Q: What does an ML model of the study of a defect (r2SCAN+rVV10, against HSE06's band edges) give for interstitial H in CdSb2 [I4122] (remark: further charges may be stable)?
A: The E_f(defect) at EF = (EV + EC)/2 for the most favorable chemical potentials is 1.13 eV.

Q: What does ML-r2SCAN+rVV10 give for Au3Ba4Eu2Sb3 [Amm2, orthorhombic]?
A: The enthalpy of formation is -1.08 eV atom⁻¹.